Approximate values: calculated results with some random noise added.

Modelling Sb on Sn's site next to Ta on Sn's site in rutile SnO2 (P42/mnm) (remark: at or just beyond a band edge in HSE06) with approximate PBE0, one finds that the charge-state transition level (2+/0) referenced to the VBM is 3.2 eV.
Density functional theory with approximate DFT-r2SCAN puts the segregation energy from bulk InP for As- or P-site Bi at the In0.5Ga0.5As-on-InP(001) interface (1.43×10¹⁴ cm⁻²) at about -0.09 eV.
The approximate DFT-r2SCAN functional places the charge-state transition level (2-/3-) referenced to the VBM for W vacancy in 2H-WS2 (P63/mmc) (remark: v_W(-3) may not be converged) at 1.2 eV.
The predicted Ec − EF at the interface for a film of CaBi2 on GaN (10-10) (remark: this method failed its lab check), using approximate r2SCAN with HSE06 band edges, is about 0.36 eV.
Our approximate r2SCAN+rVV10 with HSE06 band edges estimate of the conduction band offset of BiOI with respect to MoSi2N4 for BiOI on MoSi2N4 is about -1.27 eV.
With approximate DFT-r2SCAN, the grain boundary segregation free energy for Ti alloyed with Mg (T = 900 K) is -0.01 eV.
Here the energy on the substitutional site in the fifth atomic layer of Si relative to the main interface site for Pb substituting for Ge or Si at the Ge/Si(110) heterointerface (1.59×10¹⁴ cm⁻²) is given by approximate DFT-r2SCAN as -0.02 eV.
For the metastable charge-state transition level (3+/2+) referenced to the VBM for N on O's site next to a vacancy of O in HfO2 (Pca21) (remark: a level of N_O–v_O may be missing), the approximate DFT-HSE06 value is 1.82 eV.
For the (Zn_Si–P_Si) defect complex in silicon (Si), the pairing energy ((P_Si–Zn_Si) (q = -1) from P_Si (q = +1) + Zn_Si (q = -2), positive = bound) at the approximate DFT-r2SCAN level of theory is 1.2 eV.
As for 1L-BiOCl/1L-phosphorene (remark: this method failed a lab check: barrier for holes), the valence band offset of phosphorene with respect to BiOCl with approximate r2SCAN+rVV10 with HSE06 band edges comes out at about 2.91 eV.
In this work, the electron barrier height shift for As for Si in plane 5 (site 1, with 4 Si as neighbours) at a contact of amorphous Ti0.50Si0.50 on Si, sample 3 at the approximate HSE06 with spin–orbit coupling level is about -0.40 eV.
Q: What is the approximate DFT-HSE06 partition energy ΔE_part (in Ge relative to in Si) for Sn substituting for Ge or Si at the Ge/Si(001) heterointerface (1.69×10¹⁴ cm⁻²)? A: about -0.1 eV.
Turning to the (Y_Al–Ge_Al) defect complex in sapphire (aluminium oxide) (remark: Ge_Al–Y_Al(-3) may not be converged; some electrons of Ge_Al–Y_Al(-3) may be the host's own), the approximate DFT-HSE06 charge-state transition level (-/3-) referenced to the VBM amounts to 7.48 eV.
The approximate DFT-HSE06 value of the acceptor ionization energy (0/-) for N on Ge's site next to Sn on Ge's site in diamond-cubic Ge (Fd-3m) is 0.25 eV.
Approximate DFT-r2SCAN | the (S_O–Nb_Hf) defect complex in m-hafnium dioxide (remark: Nb_Hf–S_O(+7) may not be converged; a level of Nb_Hf–S_O may be missing) | charge-state transition level (7+/5+) referenced to the VBM | about -0.23 eV
Property: pairing energy (p-type limit, EF = Ev, positive = bound); system: the (H_i–Ti_Si) defect complex in β-silicon nitride; approximate DFT-HSE06 value: 0.00 eV.
